Q: What does ML-HSE06 + spin-orbit coupling give for the interface of Al$_{0.875}$Ga$_{0.125}$As$_{0.1875}$P$_{0.8125}$ with Al$_{0.625}$Ga$_{0.375}$As$_{0.6875}$P$_{0.3125}$ on a (001) InP substrate (remark: this method failed a lab check)?
A: The valence band discontinuity ΔE$_v$ (positive if higher in the first layer) is -0.25 eV.

Task: estimate the ML-r2SCAN+rVV10 result for amorphous Pb73Sn16Hf11 oxide (remark: a learned potential made the glass).
Answer: dens. 8.06 g/cm3

Q: What does ML-r2SCAN+rVV10 give for InWO (space group P-3)?
A: The estimated VBM–CBM gap is 0.00 eV.

Task: estimate the ML-r2SCAN+rVV10 with HSE06 band edges result for a film of tetragonal Sn (101) on rhombohedral Ga$_3$PO$_7$ (11$\bar{2}$0), fit 2 (remark: this method failed a lab check).
Answer: E$_c$ − E$_F$ at the interface 1.80 eV

Task: estimate the ML-r2SCAN+rVV10 with HSE06 band edges result for P-62m Pd2Si(11-21) on P-3m1 SrMg2As2(0001), fit 2 (remark: this method failed a lab check).
Answer: E$_c$ − E$_F$ at the interface 0.97 eV

Task: estimate the ML-r2SCAN with HSE06 band edges result for the ScGa$_2$/Ga$_2$AsP (110) metal-semiconductor junction (remark: this method failed a lab check).
Answer: E$_c$ − E$_F$ at the interface 0.93 eV

Q: What does ML-r2SCAN give for Co alloyed with C (T = 850 K)?
A: The free energy of grain boundary segregation is -0.65 eV.

Task: estimate the ML-r2SCAN result for a (100)-oriented surface of cubic YZrCo$_2$ (space group Fm$\bar{3}$m, #225).
Answer: WF 3.74 eV

Q: What does ML-HSE06 give for Be4P2O (space group I4/mmm)?
A: The optical permittivity ε$_{opt}$ is 7.52.

Task: estimate the ML-r2SCAN, quasi-harmonic to first order result for monoclinic Hf$_{11}$Ti$_{12}$InSi$_{12}$C (space group Cm, #8).
Answer: r²SCAN orientation-averaged coefficient of linear thermal expansion at 300 K 7.5 ×10⁻⁶ K⁻¹

Q: What does ML-r2SCAN+D4 give for rhombohedral Zr$_2$GaTe$_2$ (space group R$\bar{3}$m, #166)?
A: The bulk modulus is 37.5 GPa.

Q: What does ML-r2SCAN give for the VIr/GaAs (110) metal-semiconductor junction?
A: The specific interfacial energy is 1.16 J m⁻².

Q: What does ML-HSE06 give for monoclinic AgSr$_2$YSe$_4$ (space group P2/m, #10)?
A: The estimated VBM–CBM gap is 1.85 eV.

Task: estimate the ML-r2SCAN result for orthorhombic CrO (space group Cccm, #66).
Answer: average linear thermal expansion coefficient at 300 K 4.7 ×10⁻⁶ K⁻¹

Q: What does an ML model of a dielectric-dependent hybrid + spin-orbit coupling give for the interface of La$_{0.5}$Bi$_{0.5}$ScO$_3$ with Ba$_{0.5}$Ca$_{0.5}$Sn$_{0.75}$Ti$_{0.25}$O$_3$ on a (001) K$_{0.5}$Ag$_{0.5}$TaO$_3$ substrate (remark: this method failed a lab check)?
A: The valence band discontinuity ΔE$_v$ (positive if higher in the first layer) is 1.48 eV.

Q: What does ML-r2SCAN+U give for triclinic Ca$_4$FeTaO$_8$ (space group P$\bar{1}$, #2)?
A: The formation energy is -3.09 eV atom⁻¹.